Estimates for ideal, clean interfaces

ML-r2SCAN+rVV10 run on R-3m GeSb2Te4(0001) on P6/mmm Li3N(10-10) finished: work of separation = 0.62 J/m²
ML-r2SCAN+rVV10 run on DyH2 (111) [Fm-3m]/ScB2 (0001) [P6/mmm] junction finished: work of separation = 3.18 J/m²
ML-r2SCAN+rVV10 run on Mg (10-11) [P63/mmc]/Si3N4 (10-10) [P31c] junction (remark: this method failed a lab check: work of separation) finished: work of separation = 2.02 J/m²
ML-r2SCAN+rVV10 run on TaP (001) [I41md]/HoTl (110) [Pm-3m] junction finished: work of separation = 3.44 J/m²
ML-r2SCAN+rVV10 run on Ag2GeS3 (100) [Cmc21]/BeSe (111)A [F-43m] junction finished: work of separation = 0.41 J/m²
ML-r2SCAN+rVV10 run on LaGaO3 (100) [Pnma]/PrScO3 (100) [Pnma] junction finished: work of separation = 3 J/m²
ML-r2SCAN+rVV10 run on Sb (0001)–Ti2N (101) interface (remark: this method has passed no lab check, and failed one on pairs that react) finished: work of separation = 1.97 J/m²
ML-r2SCAN+rVV10 run on Sr(001) on TaSi2(0001) (C40 structure) (remark: this method has passed no lab check, and failed one on pairs that react) finished: work of separation = 1.87 J/m²
ML-r2SCAN+rVV10 run on Sr4As2O (001) [I4/mmm]/Bi2Se3 (0001) [R-3m] junction finished: work of separation = 0.57 J/m²
ML-r2SCAN+rVV10 run on Pmc21 AlGaN2(110) [wurtzite (10-10)] on Pna21 ZnSiN2(100) finished: work of separation = 4.51 J/m²
ML-r2SCAN+rVV10 run on Au (100) [Fm-3m]/MoP (10-11) [P-6m2] junction finished: work of separation = 2.71 J/m²
ML-r2SCAN+rVV10 run on Pb (100) [Fm-3m]/SrCO3 (101) [Pnma] junction (remark: this method failed a lab check: work of separation) finished: work of separation = 0.34 J/m²
ML-r2SCAN+rVV10 run on Zr5Al3C (0001) [P63/mcm]/YGe (001) [Cmcm] junction finished: work of separation = 2.76 J/m²
ML-r2SCAN+rVV10 run on SrSb2O6 (10-11) [P-31m]/HfO2 (100) [P42/nmc] junction finished: work of separation = 1.88 J/m²
ML-r2SCAN+rVV10 run on Hf5Te4 (110) [I4/m]/LaPt2 (110) [Fd-3m] junction finished: work of separation = 1.79 J/m²
ML-r2SCAN+rVV10 run on I4/mcm Hf2Ge(112) on P63/mmc Ti3SiC2(0001) finished: work of separation = 4.36 J/m²
ML-r2SCAN+rVV10 run on TaB (001) [Cmcm]/Ni3Sn4 (20-1) [C2/m] junction finished: work of separation = 3.3 J/m²
ML-r2SCAN+rVV10 run on Pbcn Rh2O3(001) on P-4m2 AlInAs2(100) [zincblende (110)] finished: work of separation = 2.23 J/m²
ML-r2SCAN+rVV10 run on Fm-3m Ag(111) on Pnna SnWO4(010) (remark: this method failed a lab check: work of separation) finished: work of separation = 0.62 J/m²
ML-r2SCAN+rVV10 run on RuAl (110)–Al-terminated Ta2AlC (0001) interface (remark: this method has passed no lab check, and failed one on pairs that react) finished: work of separation = 4.19 J/m²
ML-r2SCAN+rVV10 run on NiS (11-20) [R3m]/HfW2 (100) [Fd-3m] junction finished: work of separation = 4.42 J/m²
ML-r2SCAN+rVV10 run on BaTiO3 (100) [P4mm]/IrP3 (100) [Im-3] junction finished: work of separation = 1.13 J/m²
ML-r2SCAN+rVV10 run on MoC (11-20) [P-6m2]/SmRh (100) [Pm-3m] junction finished: work of separation = 4.16 J/m²
ML-r2SCAN+rVV10 run on Ru (0001) [P63/mmc]/Ar (111) [Fm-3m] junction (remark: this method failed a lab check: work of separation) finished: work of separation = 0.18 J/m²